Machine-learning estimates, not calculations

At the estimated r²SCAN+rVV10 level, SrZnO2(001) with a BiNbO4(010) overlayer shows a work of separation of 0.57 J/m2.
According to estimated r²SCAN+rVV10, P63mc AlN(10-10) on Fd-3m La2Zr2O7(110) has a work of separation of 1.29 J/m2.
At the estimated r²SCAN+rVV10 level, HfSiO4(100) with a BeS(111)B overlayer shows a work of separation of 1.19 J/m2.
According to estimated r²SCAN+rVV10, BP(111)A with a DyH2(111) overlayer (remark: this method failed a lab check: work of separation) has a work of separation of 2.37 J/m2.
According to estimated r²SCAN+rVV10, CaHCl(001) with a Mg2Ge(110) overlayer has a work of separation of 0.23 J/m2.
At the estimated r²SCAN+rVV10 level, Cu(111) with a MgAg(111) overlayer shows a work of separation of 2.37 J/m2.
According to estimated r²SCAN+rVV10, BaB2Se6(001) with a HfGeTe4(010) overlayer has a work of separation of 0.2 J/m2.
At the estimated r²SCAN+rVV10 level, C2/m CoGe(110) on Pnma BaCO3(101) (remark: this method failed a lab check: work of separation) shows a work of separation of 0.51 J/m2.
At the estimated r²SCAN+rVV10 level, PbS(110) with a Bi2O2Se(103) overlayer shows a work of separation of 0.61 J/m2.
According to estimated r²SCAN+rVV10, In(101) with a hexagonal NbN(10-10) overlayer has a work of separation of 1.09 J/m2.
At the estimated r²SCAN+rVV10 level, Rb2HgO2(101) with a tetragonal YSi2(001) overlayer (remark: this method failed a lab check: work of separation) shows a work of separation of 0.61 J/m2.
According to estimated r²SCAN+rVV10, AgCu2PS4(110) with a SnO2(100) overlayer has a work of separation of 0.41 J/m2.
According to estimated r²SCAN+rVV10, Cu(111) with a TaN(10-10) [P-62m] overlayer has a work of separation of 3.26 J/m2.
At the estimated r²SCAN+rVV10 level, BaO(100) with a MgIn2S4(100) overlayer shows a work of separation of 0.64 J/m2.
According to estimated r²SCAN+rVV10, Cu3Ge(001) with an YH2(111) overlayer has a work of separation of 1.84 J/m2.
At the estimated r²SCAN+rVV10 level, P21/c TaON(100) on R-3m B(01-12) shows a work of separation of 2.95 J/m2.
According to estimated r²SCAN+rVV10, Fe4N(110) with a TiSi(001) overlayer has a work of separation of 3.46 J/m2.
At the estimated r²SCAN+rVV10 level, Na2S(110) with an InSb(110) overlayer shows a work of separation of 0.8 J/m2.
At the estimated r²SCAN+rVV10 level, Ta2O5(111) with an IrAs3(110) overlayer shows a work of separation of 0.94 J/m2.
At the estimated r²SCAN+rVV10 level, Fm-3m Ir(110) on I41/a CaZnF4(101) (remark: this method failed a lab check: work of separation) shows a work of separation of 1.17 J/m2.
According to estimated r²SCAN+rVV10, Cu3Sn(100) with a Rh(111) overlayer has a work of separation of 4.1 J/m2.
According to estimated r²SCAN+rVV10, the Be(0001)/corundum-type Ga2O3(11−20) interface (remark: this method failed a lab check: a work of adhesion's change between two substrates) has a work of separation of 2.26 J/m2.
At the estimated r²SCAN+rVV10 level, TaVO5(010) with a Ca(111) overlayer (remark: this method failed a lab check: work of separation) shows a work of separation of 2.5 J/m2.
According to estimated r²SCAN+rVV10, AlTaO4(010) with a Tl(10-11) overlayer (remark: this method failed a lab check: work of separation) has a work of separation of 0.56 J/m2.
According to estimated r²SCAN+rVV10, GaP(100) with a BeAl2O4(100) overlayer has a work of separation of 1.87 J/m2.
At the estimated r²SCAN+rVV10 level, Ba4Sb2O(001) with a TaN(10-11) [P-62m] overlayer (remark: this method failed a lab check: work of separation) shows a work of separation of 1.41 J/m2.
At the estimated r²SCAN+rVV10 level, InF3(10-14) with a Mo2GaC(0001) overlayer (remark: this method failed a lab check: work of separation) shows a work of separation of 2.19 J/m2.
At the estimated r²SCAN+rVV10 level, TaON(100) with an InNbO4(010) overlayer shows a work of separation of 2.01 J/m2.
At the estimated r²SCAN+rVV10 level, Cmcm TaB(111) on P63/mmc AgCoO2(0001) (remark: this method failed a lab check: work of separation) shows a work of separation of 2.56 J/m2.
At the estimated r²SCAN+rVV10 level, I4/mcm Zr2Si(001) on I4/mmm HfH2(112) shows a work of separation of 2.84 J/m2.
At the estimated r²SCAN+rVV10 level, TaSi2(0001) with a Ta3AlC2(0001) overlayer shows a work of separation of 5.16 J/m2.
According to estimated r²SCAN+rVV10, cubic ZnS(111)A with a MgPd(111) overlayer (remark: this method failed a lab check: work of separation) has a work of separation of 1.42 J/m2.